Learned estimates of DFT results for materials that may not exist:

Na₆UO₆ (space group #166), at 300 kelvin by ML-r2SCAN → κ_L (isotopically pure) 4.5 W/m-K
CuP₂O₆ (space group #15), at 300 kelvin by ML-r2SCAN → κ_L (isotopically pure) 2.24 W/m-K
Ba₃TiS₅ (space group #140), at 300 kelvin by ML-r²SCAN+rVV10 → κ_L (isotopically pure) 0.87 W/m-K
Sr5Bi2Te2Se6 (space group P-3m1) by ML-r²SCAN+rVV10 → average LTC at 300 K excluding isotope scattering, from r2SCAN Boltzmann transport calculations 2.37 W/m-K
Mg8Hg3CdS12 (space group R-3), temperature: 300 by ML-r2SCAN → average LTC at 300 K excluding isotope scattering, from r2SCAN Boltzmann transport calculations 1.83 W/m-K
CaSiWO₆ (space group #163), at 300 kelvin by ML-r2SCAN → κ_L (isotopically pure) 5.9 W/m-K
FrH₂ (space group #12), at 300 kelvin by ML-r2SCAN → κ_L (isotopically pure) 1.60 W/m-K
CsKS (space group #216), temperature: 300 by ML-r²SCAN+rVV10 → average LTC at 300 K excluding isotope scattering, from r2SCAN Boltzmann transport calculations 1.90 W/m-K
SnSi₂O₆ (space group #15) by ML-r2SCAN → average LTC at 300 K excluding isotope scattering, from r2SCAN Boltzmann transport calculations 12.8 W/m-K
LiTi₂N₃ (space group #19) by ML-r2SCAN → average LTC at 300 K excluding isotope scattering, from r2SCAN Boltzmann transport calculations 7.2 W/m-K
BeZnIn₂P₆Pb₂ (space group #4), at 300 kelvin by ML-r2SCAN → κ_L (isotopically pure) 5.7 W/m-K
MgFe₂O₃ (space group #15), at 300 kelvin by ML-r2SCAN → κ_L (isotopically pure) 10.5 W/m-K
PbBiO(AsO₄) (space group #2), at 300 kelvin by ML-r2SCAN → κ_L (isotopically pure) 1.40 W/m-K
KRaHgAs (space group #216), at 300 kelvin by ML-r2SCAN → κ_L (isotopically pure) 0.62 W/m-K
SrZr(BO₃)₂ (space group #148) by ML-r2SCAN → average LTC at 300 K excluding isotope scattering, from r2SCAN Boltzmann transport calculations 4.7 W/m-K
SrPt(PO₄)₂ (space group #12), at 300 kelvin by ML-r2SCAN → κ_L (isotopically pure) 2.81 W/m-K
BaTa₂Se₄ (space group #57), temperature: 300 by ML-r2SCAN → average LTC at 300 K excluding isotope scattering, from r2SCAN Boltzmann transport calculations 4.0 W/m-K
AgSbSeS (space group #62) by ML-r2SCAN → average LTC at 300 K excluding isotope scattering, from r2SCAN Boltzmann transport calculations 0.63 W/m-K
Na₅RbTi₂O₇ (space group #4), temperature: 300 by ML-r2SCAN → average LTC at 300 K excluding isotope scattering, from r2SCAN Boltzmann transport calculations 1.50 W/m-K
Ba₂GaAgGe₂Se₅S (space group #9) by ML-r2SCAN → average LTC at 300 K excluding isotope scattering, from r2SCAN Boltzmann transport calculations 0.56 W/m-K
Sc2Zn3Si2SeS9 (space group Fdd2) by ML-r²SCAN+rVV10 → average LTC at 300 K excluding isotope scattering, from r2SCAN Boltzmann transport calculations 2.68 W/m-K
Sr₃Fe₂Ge₃O₁₂ (space group #2), at 300 kelvin by ML-r²SCAN+U → κ_L (isotopically pure) 3.8 W/m-K
LiSrTiF6 (space group Cmce), at 300 K by ML-r²SCAN+U → κ_L (isotopically pure) 2.09 W/m-K
Ba5In2P6 (space group Pbam), at 300 K by ML-r2SCAN → κ_L (isotopically pure) 2.12 W/m-K